Machine-learning estimates, not calculations

estimated HSE06 predicts that Y at a Zr site paired with a missing Zr atom in baddeleyite (ZrO2) (remark: shallow levels aren't counted) has a -3/-5 thermodynamic level below the CBM of 2.92 eV. surrogate HSE06 predicts that a complex of an interstitial vanadium atom and a substitutional Nb impurity at the Si site in α-quartz SiO2 (#154) (remark: shallow levels aren't counted) has a (-1/0) thermodynamic transition level below the conduction band edge of 1.12 eV. ML-estimated HSE06 gives a complex of a vacancy left by a missing N atom and a vacancy left by a missing N atom at nearest-neighbour separation in β-Si3N4 (remark: shallow levels aren't counted) a distance of the -1/-2 level below the conduction band of 2.3 eV. surrogate HSE06 predicts that Ga on the Sn sublattice with La on the Sn sublattice as its nearest neighbour in litharge-type SnO (remark: shallow levels aren't counted) has a transition level below conduction band (0/-2) of 0.01 eV. ML-HSE06 gives sodium in place of one titanium atom beside an iodine atom occupying an oxygen site in anatase TiO2 (remark: shallow levels aren't counted) a +4/+2 thermodynamic level below the CBM of 2.64 eV. surrogate HSE06 gives In on Al's site next to N on O's site in θ-Al2O3 (remark: shallow levels aren't counted) a CBM-referenced depth of ε(0/-1) of 4 eV. ML-predicted HSE06 gives substitutional Ge on the Si site in the first coordination shell of a single Fe interstitial in sinoite (Si2N2O) (remark: shallow levels aren't counted) a -1/-2 transition level relative to the CBM (downward) of 1.17 eV. ML-predicted HSE06 predicts that the nearest-neighbour configuration of one Fe atom in place of a host Al atom and the I_N substitutional defect in wurtzite AlN (remark: shallow levels aren't counted) has a charge transition level (+1/0) below the conduction band minimum of 0.78 eV. surrogate HSE06 predicts that the N-on-O substitution adjacent to the Y_Ga substitutional defect in InGaZnO4 (P2/m) (an ordered alloy) (remark: shallow levels aren't counted) has a CBM-referenced depth of ε(0/-1) of 0.9 eV. ML-predicted HSE06 gives the first-neighbour pair formed by Sn at a site normally held by Ga and the Na-on-Ga substitution in wurtzite GaN (P63mc) (remark: shallow levels aren't counted) a transition level below conduction band (0/-1) of 2.44 eV. ML-predicted HSE06 gives the W_Hf-Li_i pair in monoclinic HfO2 (remark: shallow levels aren't counted) a +2/+1 level below the conduction band minimum of 2.42 eV. estimated HSE06 gives Ag on C's site next to P on Si's site in 3C-SiC (remark: shallow levels aren't counted) a transition level below conduction band (0/-1) of 0.92 eV. ML-predicted HSE06 predicts that F on O's site next to Mg on Y's site in cubic Y2O3 (remark: shallow levels aren't counted) has a depth of the +1/0 level below the CBM of 5.04 eV. estimated HSE06 gives Ge on Zr's site next to N on O's site in HfZrO4 (Pc) (an ordered alloy) (remark: shallow levels aren't counted) a +5/+3 thermodynamic level below the CBM of 4.35 eV.